Estimates, from a fitted model

Columns: ML-estimated E_g [eV]; ML-estimated Debye temperature [K]; ML-estimated atomic volume [Å³]; ML-estimated static dielectric constant; ML-estimated formation enthalpy [eV per atom]
BiZn3SmAs2O11: 3.2, 352, 13.41, 13.9, -1.96
FeK4SbCl12: 2.1, 180, 27.1, 7.0, -1.57
PdS0.01Se0.99O4: 2.2, 199, 15.27, 5.5, -0.68
BiI0.56Br0.44: 0.14, 105, 36.4, 24.5, -0.40
Cmce I0.85Cl0.15: 1.3, 100, 41.7, 4.82, -0.12
NiMnLa2S6: 0.79, 292, 20.1, 22.2, -1.60
Li2.2As0.7Se0.8: 1.7, 351, 17.65, 12.7, -1.02
Hg2Cs2Te3: 1.8, 107, 40.5, 11.3, -0.71